Machine-learning estimates, not calculations

With surrogate DFT-HSE06, we obtain for the complex formed by a manganese-on-carbon substitution and a nitrogen-on-carbon substitution in 4H-SiC (remark: shallow levels aren't counted) a donor level (1+/0) above Ev of 1.63 eV.
With estimated DFT-HSE06, we obtain for the (Cuᵢ–Se(O)) defect complex in monoclinic HfO₂ [P2₁/c] a pair binding energy (Fermi level at the conduction band minimum, energy released on pairing) of 0.86 eV.